Estimated by a model fitted to DFT

According to surrogate HSE06, W on La's site next to interstitial Li in hexagonal La2O3 [P-3m1] (remark: shallow levels aren't counted) has a position of the +1/0 level above the VBM of 4.3 eV.
At the surrogate HSE06 level, Sr substituting for Ga next to an interstitial Ga atom in beta-Ga2O3 [C2/m] (remark: shallow levels aren't counted) shows a transition level above valence band (+2/0) of 4.03 eV.
According to surrogate HSE06, N on the O sublattice directly beside the Te_O substitutional defect in HfZrO4 [Pc] (an ordered alloy) (remark: shallow levels aren't counted) has a +5/+3 charge-state transition energy above the VBM of 1.35 eV.
At the ML-HSE06 level, As substituting for O immediately neighbouring the Na-on-Cu substitution in cuprite Cu2O (remark: shallow levels aren't counted) shows a +2/+1 ionization level above the VBM of 0.25 eV.
At the estimated HSE06 level, the Lu_C-Sn_C complex in C [Fd-3m] (remark: shallow levels aren't counted) shows a E(+1/0) − E_VBM of 3.61 eV.
At the surrogate HSE06 level, Ba on the B sublattice next to Mo at a site normally held by B in c-BN (remark: shallow levels aren't counted) shows a 0/-1 charge-state transition energy above the VBM of 4.47 eV.
According to ML-estimated HSE06, beryllium on the aluminum site next to carbon in place of one aluminum atom in 2H-AlN (remark: shallow levels aren't counted) has a thermodynamic charge transition level (-3/-4) from the valence band of 5.57 eV.
According to estimated HSE06, Mo substituting for C next to a Fe_i interstitial in 3C-SiC (remark: shallow levels aren't counted) has a thermodynamic charge transition level (+1/0) from the valence band of 1.97 eV.